Crystal & Space group & System & Theory & Remark & Result \\
\hline
Cd2Si2As3P & C2 & P monovacancy & ML-HSE06 & further charges may be stable & (0/1-) CTL above the VBM 0.66 eV \\
sodium chloride (100)/lanthanum disilicate (011) heterojunction & - & - & ML-r2SCAN+rVV10 with HSE06 band edges & - & VBO (NaCl relative to La2Si2O7) -0.74 eV \\